# Neural-network predictions for real and hypothetical materials (not first-principles results)

Fm-3m Ca(110) on Fd-3m Gd2Sn2O7(110); ML-r2SCAN+rVV10 with HSE06 band edges (remark: this method failed a lab check; 4f levels left out); n-type Schottky barrier 0.64 eV
LuPd (110) on PbTe (100); ML-r2SCAN+rVV10 with HSE06 band edges (remark: this method failed a lab check); n-type Schottky barrier -0.34 eV
Sn (110) on Zn2SnO4 (001) [spinel (100)]; ML-r2SCAN+rVV10 with HSE06 band edges (remark: this method failed a lab check); n-type Schottky barrier 0.09 eV
Al (111) on ZrGeTe4 (010); ML-r2SCAN+rVV10 with HSE06 band edges (remark: this method failed a lab check); n-type Schottky barrier 0.43 eV
Sb2Te (0001) on cubic HfO2 (111); ML-r2SCAN+rVV10 with HSE06 band edges (remark: this method failed a lab check); n-type Schottky barrier 1.97 eV
PtTe2 (0001) on Sc2S3 (001); ML-r2SCAN+rVV10 with HSE06 band edges (remark: this method failed a lab check); n-type Schottky barrier 0.68 eV
Fm-3m ThN(100) on F-43m ZnSe(100); ML-r2SCAN+rVV10 with HSE06 band edges (remark: this method failed a lab check); n-type Schottky barrier 0.38 eV
Ti (10-10) on Ca4Al6O13 (100); ML-r2SCAN+rVV10 with HSE06 band edges (remark: this method failed a lab check); n-type Schottky barrier 0.84 eV
I4/mmm TiGa3(112) on P-3m1 La2O3(0001); ML-r2SCAN+rVV10 with HSE06 band edges (remark: this method failed a lab check); n-type Schottky barrier 1.69 eV
P63/mmc Co(0001) on P-3m1 ZrSe2(0001); ML-r2SCAN+rVV10 with HSE06 band edges (remark: this method failed a lab check); n-type Schottky barrier 0.12 eV
Pm-3m RuAl(110) on I-43m Li3NbO4(110), fit 2; ML-r2SCAN+rVV10 with HSE06 band edges (remark: this method failed a lab check); n-type Schottky barrier 1.65 eV
WN (10-12) on GaAs (110); ML-r2SCAN+rVV10 with HSE06 band edges (remark: this method failed a lab check); n-type Schottky barrier 0.65 eV
Nb3Al2C (110) on cubic ZnS (110); ML-r2SCAN+rVV10 with HSE06 band edges (remark: this method failed a lab check); n-type Schottky barrier 1.27 eV
rock-salt NbN (100) on K2S3 (010); ML-r2SCAN+rVV10 with HSE06 band edges (remark: this method failed a lab check); n-type Schottky barrier 0.54 eV
Fm-3m Au(100) on P42/mnm FeF2(110); ML-r2SCAN+rVV10 with HSE06 band edges (remark: this method failed a lab check); n-type Schottky barrier 2.26 eV
I4/m Ti5Te4(110) on P31c Si3N4(10-10); ML-r2SCAN+rVV10 with HSE06 band edges (remark: this method failed a lab check); n-type Schottky barrier 3.59 eV